Approximate values from a learned model for materials that may not exist (not calculations)

When a Ni_{Mg} center in Mg2NiSe3 [Imm2, No. 44] (in the growth limit that most favours this defect) is calculated with ML-r2SCAN with HSE06 band edges (remark: further charges may be stable), the formation energy ΔEf with the Fermi level at the center of the bandgap is 0.41 eV.